Machine-learning estimates, not calculations

[surrogate r2SCAN+rVV10] ZrS (001) with a FeSn (202̄1) overlayer: work of separation = 0.78 J/m²
[surrogate r2SCAN+rVV10] zinc-blende BN (110) with a trigonal GeO₂ (011̄1) overlayer: work of separation = 1.48 J/m²